Estimates, from a fitted model

Each compound, then its ML-estimated band gap [eV]
Fm-3m AgH | 2.00
Bi$_8$Te$_7$O$_5$ | 0.29
Ca$_2$ZnSe$_3$ | 2.86
Dy2NiTiO6 | 2.51
Na$_3$Dy$_{0.1}$Ho$_{0.9}$Cl$_6$ | 6.34
ZnTe$_{0.98}$Se$_{0.02}$O$_4$ | 3.33
CsHf$_{0.4}$W$_{1.6}$O$_6$ | 3.52
K$_4$HfSc$_4$S$_{10}$ | 2.39
Cd0.94Zn0.06Se | 1.76
P2$_1$/c Pr$_{1.84}$Sr$_{0.16}$MgIrO$_6$ | 0.69
FMgSbSr | 1.59
ReI4 | 0.89
Mg4P2Se | 2.00
NaSnB$_3$O$_7$ | 4.49
YAgSe$_2$ | 1.86
N4SiC4 | 6.22
CrPb$_{0.96}$Ba$_{0.04}$O$_4$ | 2.29
Zr$_{0.72}$Ti$_{0.28}$S$_3$ | 1.56
VBr5 | 1.43
Pb0.5Ge0.5Se | 0.79
Ce(AsS$_2$)$_2$ | 1.64
VSe$_{4.5}$S$_{0.5}$ | 0.97
Ba$_3$Ga$_6$B$_4$O$_{18}$ | 4.68
PrH2NO5 | 4.56
Pmn2$_1$ ScAsO$_4$ | 5.44
MnNi$_2$O$_4$ | 1.85
LiAl$_{0.9}$Co$_{0.1}$O$_2$ | 4.76
RbHg$_9$As$_3$Se$_{12}$Cl$_4$ | 2.19
YZnSbO | 1.13
AgHgSbS3 | 1.78
K$_2$Zn$_2$S$_3$ | 3.72
Ca$_2$CLa$_2$O$_7$ | 5.54